Formula  Space group  Method  Result
CaZn7Te8  F-43m  ML-r²SCAN+rVV10  Young's modulus 43.8 GPa
YSc2AlCu6  P4/mmm, No. 123  ML-DFT-r2SCAN  C44 46.8 GPa